Learned estimates of DFT results for possibly hypothetical materials (not calculations).

ML-r²SCAN predicts that Co0.49Fe0.29P0.12B0.1 amorphous alloy (remark: a learned potential made the glass) has an energy of formation of -0.07 eV per atom.
ML-r²SCAN gives the Au_Si + Si_Au antisite pair in hexagonal CaAuSi (space group P-6m2) (charge: 0) a ΔE for site exchange of a nearby atom pair of 0.43 eV.
ML-HSE predicts that the (10-11) surface of CsScS2 (space group R-3m) (from the bulk band edges) has an E_vac − E_VBM of 4.24 eV.
ML-r2SCAN on a learned potential's paths predicts that Sc migration by the vacancy mechanism in CuScSe2 (space group P3m1) (charge: 1, path: the easiest) has a diffusion energy barrier of 1.39 eV.
an ML model of a learned potential predicts that a-Al0.63Si0.37O1.69 has a density ρ of 2.62 g/cm³.
ML-r²SCAN predicts that orthorhombic La3Pd8Zn (space group Cmm2) has a room-temperature resistivity of 42.2 micro-ohm cm.
ML-r2SCAN+rVV10 gives bilayer GeS (remark: this method failed a lab check) a work of adhesion of 0.461 J/m².
ML-r²SCAN gives tetragonal Zr5Sn2S (space group I4/mcm) a G of 60 GPa.
ML-r²SCAN gives the (10-2) surface of monoclinic SrZnGaF7 (space group P21/c) a surface energy γ of 0.53 J/m².
ML-r²SCAN gives cubic NiPtCuAl (space group F-43m) an estimated band gap E_g of 0.00 eV.
ML-r²SCAN predicts that rhombohedral Rb4Zn7Si6Sb10 (space group R3c) (temperature: 300) has an average LTC at 300 K excluding isotope scattering, from r2SCAN Boltzmann transport calculations of 0.69 W m-1 K-1.
ML-r2SCAN+rVV10 gives the (111) surface of tetragonal NiCu4P2 (space group P4/mmm) a surface energy γ of 1.08 J/m².
ML-r²SCAN gives orthorhombic Th2CoB10 (space group Pbam) an estimated band gap E_g of 0.00 eV.
ML-r2SCAN+rVV10 predicts that a Zn(0001) coating on C-terminated WC(0001) (tungsten carbide structure) (remark: this method failed a lab check) has an interfacial work of separation of 2.67 J/m².
ML-r2SCAN+U gives orthorhombic MgNiRuO4 (space group Imma) a m_e* of 2.37 m_0.
ML-r²SCAN predicts that the (11-20) surface of rhombohedral V2W5 (space group R-3m) has a work function of 4.83 eV.